Estimates for ideal, clean interfaces

Compound, Theory, Remark, Result
Pd(001)/MoB2(10−14), surrogate r2SCAN+rVV10, "this method has passed no lab check, and failed one on pairs that react", ideal work of separation (W_sep) 3.97 J m⁻²
Lu(10-10)/Hf3Si2(100) interface, surrogate r2SCAN+rVV10, -, separation work 3.09 J m⁻²
TbMg(100)/TiRu(110) interface, surrogate r2SCAN+rVV10, -, separation work 3.1 J m⁻²
BaWO4(101)/Ca3V2O8(100) interface, surrogate r2SCAN+rVV10, -, separation work 0.99 J m⁻²
P63/mmc Ru(0001) on R-3m CuInO2(11-20), surrogate r2SCAN+rVV10, this method failed a lab check: work of separation, separation work 1.86 J m⁻²
RuAl(110)/ZrSi2(001), surrogate r2SCAN+rVV10, "this method has passed no lab check, and failed one on pairs that react", ideal work of separation (W_sep) 3.72 J m⁻²
Mo2N(101)/Ag3Sn(001) interface, surrogate r2SCAN+rVV10, -, separation work 3.19 J m⁻²
V2C(110)/Ru(0001) interface, surrogate r2SCAN+rVV10, -, separation work 5.4 J m⁻²
Ti2O(10-10)/Sn(101) interface, surrogate r2SCAN+rVV10, -, separation work 3.23 J m⁻²
CoGa(110)/MgAu(111) interface, surrogate r2SCAN+rVV10, -, separation work 2.24 J m⁻²
Co2MnSi(111)/Ti2O(0001) interface, surrogate r2SCAN+rVV10, -, separation work 4.88 J m⁻²
Ca2SnO4(101)/InSb(110) interface, surrogate r2SCAN+rVV10, -, separation work 0.71 J m⁻²